1. trigonal Sr6AlCuSi2As2S9(11-20) (space group P31), from the bulk band edges: ML-DFT-r2SCAN ionization potential (IP) 3.3 eV
2. orthorhombic K3GaSiO5(210) (space group Pna21), from the bulk band edges: ML-DFT-r2SCAN ionization potential (IP) 4.5 eV
3. rhombohedral KGdTe2(0001) (space group R-3m), from the bulk band edges: ML-DFT-HSE06 ionization potential (IP) 2.2 eV
4. orthorhombic Al2HgGeAs4(110) (space group Pmn21), from the bulk band edges: ML-DFT-HSE06 ionization potential (IP) 5.3 eV
5. Ba6Te3SeS2 (space group C2/m), (10-1) surface, from the bulk band edges: ML-r2SCAN+rVV10 ionization potential (IP) 4.5 eV
6. orthorhombic Cd3TeO2(012) (space group Fdd2), from the bulk band edges: ML-DFT-HSE06 ionization potential (IP) 5.8 eV
7. orthorhombic gallium sesquioxide (Ga2O3) (space group I212121), (012) surface, from the bulk band edges: ML-r2SCAN+U ionization potential (IP) 8.0 eV
8. cubic Ho2CdTe4(331) (space group Fd-3m), from the bulk band edges: ML-DFT-HSE06 (remark: 4f levels left out) ionization potential (IP) 5.3 eV
9. rhombohedral Gd2Th2S3F8(01-12) (space group R-3c), from the bulk band edges: ML-DFT-r2SCAN ionization potential (IP) 6.1 eV
10. triclinic WTe3O12(1-10) (space group P-1), from the bulk band edges: ML-DFT-r2SCAN ionization potential (IP) 8.8 eV
11. monoclinic LiAuP2(021) (space group Cc), from the bulk band edges: ML-DFT-r2SCAN ionization potential (IP) 4.5 eV
12. rhombohedral ScSb3Te6(0001) (space group R-3m), from the bulk band edges: ML-r2SCAN+rVV10 ionization potential (IP) 5.2 eV
13. YAgF4 (space group Cm), (20-1) surface, from the bulk band edges: ML-r2SCAN+rVV10 ionization potential (IP) 6.8 eV
14. K6InSb3 (space group P21/m), (010) surface, from the bulk band edges: ML-r2SCAN+rVV10 ionization potential (IP) 2.6 eV
15. trigonal dipotassium hexafluorotitanate (K2TiF6) (space group P-3m1), (01-11) surface, from the bulk band edges: ML-DFT-HSE06 ionization potential (IP) 10.5 eV
16. SrAg2SiSe4 (space group I-42m), (001) surface, from the bulk band edges: ML-r2SCAN+rVV10 ionization potential (IP) 4.7 eV